Estimates for ideal, clean interfaces

{"compound": "AuSn(10-10) (P63/mmc)/SrPd5(11-21) (P6/mmm) junction", "method": "ML-estimated r2SCAN+rVV10", "ideal work of separation (W_sep) [J m-2]": 2.44}
{"compound": "Co(0001) in contact with VSi2(11−21)", "method": "ML-estimated r2SCAN+rVV10", "remark": "this method has passed no lab check, and failed one on pairs that react", "separation work [J m-2]": 4.57}
{"compound": "P-421c Pd4S(110) on P63/mmc Ho(10-10)", "method": "ML-estimated r2SCAN+rVV10", "ideal work of separation (W_sep) [J m-2]": 4.35}
{"compound": "LaSn3(111) (Pm-3m)/V2AlC(0001) (P63/mmc) junction", "method": "ML-estimated r2SCAN+rVV10", "ideal work of separation (W_sep) [J m-2]": 3.22}
{"compound": "HfH2(101) (I4/mmm)/RuAl2(101) (Fddd) junction", "method": "ML-estimated r2SCAN+rVV10", "remark": "this method failed a lab check: work of separation", "ideal work of separation (W_sep) [J m-2]": 2.62}
{"compound": "Be(10-11) (P63/mmc)/CaAg(001) (Cmcm) junction", "method": "ML-estimated r2SCAN+rVV10", "ideal work of separation (W_sep) [J m-2]": 2}
{"compound": "NaYS2(10-14) (R-3m)/TlCl(110) (Pm-3m) junction", "method": "ML-estimated r2SCAN+rVV10", "ideal work of separation (W_sep) [J m-2]": 0.6}
{"compound": "Tm(10-10) (P63/mmc)/RbF(100) (Fm-3m) junction", "method": "ML-estimated r2SCAN+rVV10", "remark": "this method failed a lab check: work of separation", "ideal work of separation (W_sep) [J m-2]": 0.64}
{"compound": "W5Si3(110) (I4/mcm)/Ga2AsP(100) (P-4m2) [zincblende (110)] junction", "method": "ML-estimated r2SCAN+rVV10", "remark": "this method failed a lab check: work of separation", "ideal work of separation (W_sep) [J m-2]": 2.3}
{"compound": "ScPt(110) (Pm-3m)/RuO2(100) (P42/mnm) junction", "method": "ML-estimated r2SCAN+rVV10", "ideal work of separation (W_sep) [J m-2]": 3.34}
{"compound": "Pm-3m ErMg(100) on Fm-3m CaSe(100)", "method": "ML-estimated r2SCAN+rVV10", "remark": "this method failed a lab check: work of separation", "ideal work of separation (W_sep) [J m-2]": 0.96}
{"compound": "I4/mmm Bi2O2Se(112) on R-3m RbSmO2(10-11)", "method": "ML-estimated r2SCAN+rVV10", "ideal work of separation (W_sep) [J m-2]": 0.88}
{"compound": "Mg2Ge(110) (Fm-3m)/Ga2Se3(010) (Cc) junction", "method": "ML-estimated r2SCAN+rVV10", "ideal work of separation (W_sep) [J m-2]": 0.96}
{"compound": "ZrO2(110) (Fm-3m)/SrZn2As2(0001) (P-3m1) junction", "method": "ML-estimated r2SCAN+rVV10", "ideal work of separation (W_sep) [J m-2]": 1.21}
{"compound": "TiTe2(0001) (P-3m1)/TaRu(101) (P4/mmm) junction", "method": "ML-estimated r2SCAN+rVV10", "ideal work of separation (W_sep) [J m-2]": 1.61}
{"compound": "Ag(001) in contact with MgSiN2(100)", "method": "ML-estimated r2SCAN+rVV10", "remark": "this method failed its lab check", "separation work [J m-2]": 1.3}
{"compound": "Rh2P(100) (Fm-3m)/RbGeI3(100) (Pm-3m) junction", "method": "ML-estimated r2SCAN+rVV10", "remark": "this method failed a lab check: work of separation", "ideal work of separation (W_sep) [J m-2]": 1.94}
{"compound": "ZnRh2O4(110) (Fd-3m)/LiI(110) (Fm-3m) junction", "method": "ML-estimated r2SCAN+rVV10", "ideal work of separation (W_sep) [J m-2]": 1.46}
{"compound": "CrB(010) (Cmcm)/AuSn(10-11) (P63/mmc) junction", "method": "ML-estimated r2SCAN+rVV10", "ideal work of separation (W_sep) [J m-2]": 3.01}
{"compound": "Ba2PCl(0001) (R-3m)/SiO2(10-10) (P3221) junction", "method": "ML-estimated r2SCAN+rVV10", "ideal work of separation (W_sep) [J m-2]": 1.5}
{"compound": "TiC(100) (Fm-3m)/Ir2P(100) (Fm-3m) junction", "method": "ML-estimated r2SCAN+rVV10", "ideal work of separation (W_sep) [J m-2]": 4.15}
{"compound": "Fe(110) in contact with PbF2(110)", "method": "ML-estimated r2SCAN+rVV10", "remark": "this method failed a lab check: a work of adhesion's change between two substrates", "separation work [J m-2]": 1.01}
{"compound": "Fm-3m ZrC(100) on P63/mmc NiSb(10-11)", "method": "ML-estimated r2SCAN+rVV10", "ideal work of separation (W_sep) [J m-2]": 2.26}
{"compound": "Nb(110) in contact with CaTiO3(100)", "method": "ML-estimated r2SCAN+rVV10", "remark": "this method failed a lab check: a work of adhesion's change between two substrates", "separation work [J m-2]": 2.06}
{"compound": "ZrNi3(0001) (P63/mmc)/Ag(111) (Fm-3m) junction", "method": "ML-estimated r2SCAN+rVV10", "ideal work of separation (W_sep) [J m-2]": 2.85}
{"compound": "Mo2C(010) (Pbcn)/MgB2(0001) (P6/mmm) junction", "method": "ML-estimated r2SCAN+rVV10", "ideal work of separation (W_sep) [J m-2]": 5.29}
{"compound": "Nb5Se4(100) (I4/m)/HfGeO4(001) (I41/a) junction", "method": "ML-estimated r2SCAN+rVV10", "remark": "this method failed a lab check: work of separation", "ideal work of separation (W_sep) [J m-2]": 0.65}
{"compound": "Fd-3m NdMg2(110) on Fm-3m TiN(100)", "method": "ML-estimated r2SCAN+rVV10", "ideal work of separation (W_sep) [J m-2]": 1.61}
{"compound": "SmRh(100) (Pm-3m)/Mn2Au(001) (I4/mmm) junction", "method": "ML-estimated r2SCAN+rVV10", "ideal work of separation (W_sep) [J m-2]": 3.59}
{"compound": "IrO2(110) (P42/mnm)/CoPt(100) (P4/mmm) junction", "method": "ML-estimated r2SCAN+rVV10", "ideal work of separation (W_sep) [J m-2]": 2.75}
{"compound": "YSi(001) (Cmcm)/Th2N2Te(101) (I4/mmm) junction", "method": "ML-estimated r2SCAN+rVV10", "remark": "this method failed a lab check: work of separation", "ideal work of separation (W_sep) [J m-2]": 1.21}
{"compound": "Fd-3m Bi2Ru2O7(100) on P4132 Ta3Al2C(100)", "method": "ML-estimated r2SCAN+rVV10", "ideal work of separation (W_sep) [J m-2]": 4.7}